Machine-learning estimates, not calculations

Within ML-r²SCAN+rVV10, 4H-CdBr2(0001) [4H polytype] with an orthorhombic CrB(111) overlayer (remark: this method failed a lab check: work of separation) is found to have an interfacial work of separation of 0.31 J/m2.

Within ML-r²SCAN+rVV10, triclinic Nb2Se9(001) with a rhombohedral Cs2O(10-14) overlayer is found to have an interfacial work of separation of 0.54 J/m2.

I4/mcm Mo2B(211) on P63/mmc CrSb(0001) was studied in ML-r²SCAN+rVV10, where its interfacial work of separation equals 3.18 J/m2.

cubic ZrRu(111) with a hexagonal ScTe(10-10) overlayer was studied in ML-r²SCAN+rVV10, where its interfacial work of separation equals 2.39 J/m2.

Ibam Ba2ZnSb2(011) on P-3m1 Ge2As2Te5(0001) was studied in ML-r²SCAN+rVV10, where its interfacial work of separation equals 0.54 J/m2.

I-42m V3S(101) on Pm-3m TbHg(111) was studied in ML-r²SCAN+rVV10, where its interfacial work of separation equals 2.93 J/m2.

Within ML-r²SCAN+rVV10, Pb(111) in contact with Y2Si2O7(110) (remark: this method failed a lab check: a work of adhesion's change between two substrates) is found to have an interfacial work of separation of 0.46 J/m2.

orthorhombic PdSe2(001) with a trigonal Ta2C(01-11) overlayer was studied in ML-r²SCAN+rVV10 (remark: this method failed a lab check: work of separation), where its interfacial work of separation equals 2.1 J/m2.

Pm-3m SrTl(110) on I41/a ZrGeO4(001) was studied in ML-r²SCAN+rVV10 (remark: this method failed a lab check: work of separation), where its interfacial work of separation equals 0.95 J/m2.

Within ML-r²SCAN+rVV10, hexagonal BeO(0001)B with an orthorhombic PtF4(010) overlayer is found to have an interfacial work of separation of 1.22 J/m2.

Fm-3m ScSe(100) on I41/amd TaBO4(110) was studied in ML-r²SCAN+rVV10 (remark: this method failed a lab check: work of separation), where its interfacial work of separation equals 1.17 J/m2.

Within ML-r²SCAN+rVV10, rhombohedral BiI3(0001) with a cubic TiC(100) overlayer (remark: this method failed a lab check: work of separation) is found to have an interfacial work of separation of 0.36 J/m2.

rutile IrO2(101) with a hexagonal Pt2Ge(10-10) overlayer was studied in ML-r²SCAN+rVV10, where its interfacial work of separation equals 2.14 J/m2.

cubic K2PtCl6(111) with a cubic RhSi(111) overlayer was studied in ML-r²SCAN+rVV10 (remark: this method failed a lab check: work of separation), where its interfacial work of separation equals 1.24 J/m2.

Within ML-r²SCAN+rVV10, orthorhombic MgTi2O5(110) with a monoclinic Pt3Si(110) overlayer (remark: this method failed a lab check: work of separation) is found to have an interfacial work of separation of 1.18 J/m2.

TaN(10-11) (P-6m2) with a hexagonal NdGa2(0001) overlayer was studied in ML-r²SCAN+rVV10, where its interfacial work of separation equals 3.22 J/m2.

Mg(0001) on Si-ended Ti3SiC2(0001) (312 MAX structure) was studied in ML-r²SCAN+rVV10 (remark: this method has passed no lab check, and failed one on pairs that react), where its interfacial work of separation equals 1.86 J/m2.

Cmcm HfSi2(010) on R-3m Bi(01-12) was studied in ML-r²SCAN+rVV10, where its interfacial work of separation equals 1.81 J/m2.

Within ML-r²SCAN+rVV10, P63/mmc Na3P(10-10) on R-3m YOF(0001) is found to have an interfacial work of separation of 0.31 J/m2.

Within ML-r²SCAN+rVV10, tetragonal TiH2(101) with a tetragonal Pt3Ge(101) overlayer is found to have an interfacial work of separation of 2.96 J/m2.

P42/mnm Ti2N(210) on P63/mmc Zr(10-11) was studied in ML-r²SCAN+rVV10, where its interfacial work of separation equals 3.73 J/m2.

Within ML-r²SCAN+rVV10, Fm-3m K2Pt(111) on R-3m Ba3Nb2O8(0001) is found to have an interfacial work of separation of 0.68 J/m2.

Fd-3m NdPt2(110) on R-3m Sb(0001) was studied in ML-r²SCAN+rVV10, where its interfacial work of separation equals 1.65 J/m2.

Within ML-r²SCAN+rVV10, sulvanite-type Cu3TaTe4(100) with a chalcopyrite MgGeAs2(001) overlayer is found to have an interfacial work of separation of 0.68 J/m2.